# Surrogate-model predictions for real and hypothetical materials (not simulated directly)

compound	symmetry	theory	remark	result
melt-quenched amorphous silicon titanium oxynitride (Ti/(Si+Ti) = 0.22, N/(N+O) = 0.32)	-	ML-r2SCAN	a learned potential made the glass	formation energy -2.3 eV/atom
CuLi2SbSe4	P1	ML-r2SCAN+rVV10	-	mean electron effective mass 0.5 electron masses